ML estimates for real and hypothetical materials (not simulated directly):

* VMnIr₂ (P4/mmm): ML-r2SCAN meta-GGA D(EF) 0.79 per eV per atom